Machine-learning estimates, not calculations

1. wurtzite aluminum nitride (P63mc), Ge at the Al position adjacent to Mo at the Al position: ML-HSE06 hybrid DFT (remark: shallow levels aren't counted) double acceptor level (1−/2−) below E_c 0.53 eV
2. tetragonal germanium dioxide, La at the Ge position adjacent to Se at the O position: surrogate HSE06 hybrid DFT (remark: shallow levels aren't counted) transition level (5+/3+) below E_c 3.43 eV
3. diamond cubic silicon (Fd-3m), substitutional Al adjacent to the vacancy: ML-HSE06 hybrid DFT (remark: shallow levels aren't counted) double acceptor level (1−/2−) below E_c 0.06 eV
4. zinc-blende InP (F-43m), interstitial C next to interstitial Cu: ML-HSE06 hybrid DFT (remark: shallow levels aren't counted) donor level (1+/0) below E_c 0.49 eV